Approximate values from a learned model for known or invented materials.

[ML-r2SCAN+rVV10 with HSE06 band edges] Be(0001) on CaF2(111) (fluorite structure): ΦBn = 4.0 eV